Values estimated by a neural network for possibly hypothetical materials (not calculations)

At the ML-r2SCAN level, Al9Au2Pt3 (Immm) shows a max. plasma freq. of 6.2 eV.

At the ML-r2SCAN+U level, MgW4O12 (P1) shows a max. plasma freq. of 3.0 eV.